{"formula": "RaLa₄As₂Au₅", "sg": "#65", "xc": "ML-DFT (r2SCAN)", "energy of formation [eV per atom]": -1.09}
{"formula": "MnPdPt₂O₆ (manganese palladium platinum oxide)", "sg": "#146", "xc": "ML-r²SCAN+U", "predicted band gap [eV]": 0.54}
{"formula": "Li₅InS₄ (lithium indium sulfide)", "sg": "#10", "xc": "ML-r²SCANh", "energy of formation [eV per atom]": -1.33}
{"formula": "BaLa2Si28As40", "sg": "P1", "xc": "ML-DFT (r2SCAN)", "shear modulus [GPa]": 35.0}